Ca4Sc6Zn16IrPd3 (space group I-4, tetragonal) by ML-r2SCAN -> intraband plasma frequency 2.5 eV
Ba4MgSi2N6 (space group Fddd, orthorhombic), gallium incorporated on the nitrogen sublattice (Ga_N) by ML-HSE06 (remark: further charges may be stable) -> (+1/0) donor level above the valence band 1.2 eV
Ba2Ni (space group C2/m, monoclinic) by ML-r2SCAN+rVV10 -> predicted band gap Eg 0.0 eV
KTl(SO4)2 (space group C2/m), (001) surface by ML-r2SCAN -> ionisation energy 6.1 eV
AlGe3O (space group P-3m1, trigonal) by ML-HSE06 -> predicted band gap Eg 0.8 eV
ordered Mg0.6Cd0.4O (space group P21/m, monoclinic) by ML-r2SCAN -> G-modulus 81 GPa
CaSi2/AlGaN2(000-1) stack by ML-r2SCAN with HSE06 band edges (remark: this method failed a lab check) -> Ec − EF at the interface 1.7 eV
CaSiO3 (space group P-1, triclinic), (1-10) surface, from the bulk band edges by ML-r2SCAN -> ionisation energy 6.5 eV
C54 RuAl2, aluminum vacancy (V_Al) by ML-r2SCAN with HSE06 band edges (remark: further charges may be stable) -> acceptor ionization energy (0/-1) 0.0 eV
Fe(110) on LaLuO3(111) by ML-r2SCAN+rVV10 with HSE06 band edges (remark: this method failed a lab check) -> Ec − EF at the interface 2.9 eV
Ra3GaP3 (space group Cmce), (100) surface, from the bulk band edges by ML-r2SCAN+rVV10 -> ionisation energy 2.9 eV
Mg2SBr2 (space group P-3m1, trigonal), (0001) surface by ML-r2SCAN -> ionisation energy 7.1 eV
monolayer h-BN on a Mo(100) electrode by ML-r2SCAN+rVV10 -> energy per unit area to separate the interface into unrelaxed slabs 1.5 J/m²
Hf5O2 (space group C2/c, monoclinic), (22-1) surface by ML-r2SCAN -> workfunction 3.8 eV
bilayer NiRh2S4 by ML-r2SCAN+rVV10 (remark: this method failed a lab check) -> interlayer separation energy 0.46 J/m²
Li2CdSnSe5 (space group C2/c, monoclinic) by ML-r2SCAN+rVV10 -> G-modulus 15 GPa
BaSr2Te3O12 (space group Cm) by ML-r2SCANh -> ion-clamped dielectric constant 3.4
C9H7NO4Zn (space group C2/c), N vacancy by ML-DD-RSH-CAM (remark: further charges may be stable) -> (+1/0) donor level above the valence band 1.5 eV
BiNiAtO6 (space group P-31c) by ML-PBEsol+U (remark: without LO-TO splitting) -> highest-frequency Γ mode without LO–TO splitting 605 cm-1
NbCrN/InAlAs2(110) stack by ML-r2SCAN with HSE06 band edges (remark: this method failed a lab check) -> Ec − EF at the interface 0.4 eV
B16H12N2O5Cu (space group P21, monoclinic) by ML-r2SCAN+rVV10 -> hole eff. mass 12 m_0
Er4WN4 (space group P4/nmm), (100) surface by ML-r2SCAN -> energy of fluorine adsorption with the regularized-restored SCAN (r²SCAN) functional -3.2 eV
YBr3 (space group P-3c1), (0001) surface, from the bulk band edges by ML-HSE06 -> ionisation energy 8.1 eV
PdSe(001) on PrNbO4(010) by ML-r2SCAN+rVV10 with HSE06 band edges (remark: 4f levels left out) -> VBO (PdSe − PrNbO4) 2.8 eV
Pt3Sn(111)–rock salt-type HfC(001) interface by ML-r2SCAN+rVV10 (remark: this method failed a lab check) -> work of separation (WoS) 2.7 J/m²
RbMgDyCl6 (space group Pm), at 300 K by ML-r2SCAN+rVV10 -> lattice contribution to thermal conductivity in the isotopically pure limit 0.7 W/(m K)
junction between SrSnO3 and Ba0.5Sr0.5TiO3, pseudomorphic on NdGaO3(001) by an ML model of a dielectric-dependent hybrid+SOC (remark: this method failed a lab check) -> VBO (SrSnO3 − Ba0.5Sr0.5TiO3) -1.1 eV
crystalline Ru3Tc gate electrode on a-HfSiO4 by ML-r2SCAN (remark: a learned potential made the glass) -> work per unit area to separate the interface without relaxation 1.1 J/m²
CdRuTeO6 (space group P-31c, trigonal) by ML-r2SCAN, quasi-harmonic to first order -> average linear CTE at room temperature (r2SCAN) 7 ppm/K
amorphous 48.4GeO2–41.8MgO–9.9Ta2O5 (mol%) by an ML model of a learned potential -> volumetric mass density 4.4 g/cm^3
Ca6Mg2Te4SO3 (space group P-1, triclinic) by ML-r2SCAN -> ε∞ (r2SCAN) 5.4
P6/mmm NbAu2(10-10) on Ia-3 Sc2O3(110) by ML-r2SCAN+rVV10 (remark: this method failed a lab check) -> work of interfacial separation 2.2 J/m²